Machine-learning estimates, not calculations

Pm-3m HoTl(110) on Cmcm DyCl3(021) by ML-estimated r²SCAN+rVV10 (remark: this method failed a lab check: work of separation) => work of separation 1.14 J/m²